Surrogate-model predictions

Q: What does estimated HSE06 give for an extra, interstitial C atom paired with a Cu interstitial in cubic diamond (C)?
A: The binding energy (Fermi level at the valence band's top) is 1.11 eV.

Task: estimate the surrogate HSE06 result for a complex of one In atom in place of a host Hf atom and La on the Hf sublattice at nearest-neighbour separation in monoclinic HfO2.
Answer: binding energy (attraction positive) for In_Hf(+1) + La_Hf(0) → In_Hf–La_Hf(+1) 1.25 eV

Task: estimate the surrogate HSE06 result for a complex of K substituting for Ge and an interstitial Na atom at nearest-neighbour separation in α-quartz GeO2.
Answer: binding energy with the Fermi level at mid-gap 2.6 eV

Q: What does ML-HSE06 give for the first-neighbour pair formed by W occupying one Ga site and Hf at a site normally held by Ga in beta-Ga2O3 (C2/m)?
A: The energy lowering upon pairing, Hf_Ga(+1) + W_Ga(0) → Hf_Ga–W_Ga(+1) is 0.07 eV.

Task: estimate the ML-HSE06 result for the Pd_Si-Co_i complex in diamond cubic Si (Fd-3m).
Answer: complex binding energy for total charge 0 0.97 eV

Q: What does ML-predicted HSE06 give for N on O's site next to N on O's site in cubic Y2O3 (Ia-3)?
A: The binding energy of the neutral pair is 0.96 eV.

Task: estimate the ML-estimated HSE06 result for Ti at a Hf site paired with a Mn_i interstitial in hafnon (HfSiO4).
Answer: complex binding energy, Ti_Hf(-1) + Mn_i(-1) → Ti_Hf–Mn_i(-2) 0.51 eV

Q: What does ML-predicted HSE06 give for the Be_Al-Mo_Al pair in wurtzite AlN (P63mc)?
A: The stabilization energy of the pair in Be_Al(-1) + Mo_Al(-1) → Be_Al–Mo_Al(-2) is -0.32 eV.